{"compound": "monoclinic HgSe3Zn2", "space_group": "Cc", "system": "Se interstitial (Se_i)", "method": "ML-r²SCAN+rVV10 with HSE06 band edges", "remark": "further charges may be stable", "(+/0) level relative to the valence band maximum [eV]": 0.40}
{"compound": "monoclinic Li3O6SbZn2", "space_group": "C2/m", "system": "Pr on the Zn site (Pr_Zn)", "method": "ML-r²SCAN with HSE06 band edges", "remark": "further charges may be stable; 4f levels left out", "(+/0) level relative to the valence band maximum [eV]": 4.29}
{"compound": "CuWO4", "space_group": "I41/a", "system": "O vacancy", "method": "ML-HSE06", "remark": "further charges may be stable", "(+/0) level relative to the valence band maximum [eV]": 2.46}
{"compound": "Ca3ScN3", "space_group": "P4/mmm", "system": "interstitial Sc", "method": "ML-HSE06", "remark": "further charges may be stable", "(+/0) level relative to the valence band maximum [eV]": 1.42}
{"compound": "GaV3O9", "space_group": "C2/c", "system": "V on Ga's site", "method": "ML-r²SCAN with HSE06 band edges", "remark": "further charges may be stable", "(+/0) level relative to the valence band maximum [eV]": 2.53}
{"compound": "monoclinic F4InSc", "space_group": "C2/c", "system": "O on the F site (O_F)", "method": "ML-HSE06", "remark": "further charges may be stable", "(+/0) level relative to the valence band maximum [eV]": 0.65}
{"compound": "chalcopyrite GeN2Zn", "system": "As on the Ge site (As_Ge)", "method": "ML-DD-RSH-CAM", "remark": "further charges may be stable", "(+/0) level relative to the valence band maximum [eV]": 3.33}
{"compound": "triclinic Ge3Na8S8Te4Ti", "space_group": "P1", "system": "Ti on the Na site (Ti_Na)", "method": "ML-HSE06", "remark": "further charges may be stable", "(+/0) level relative to the valence band maximum [eV]": 1.57}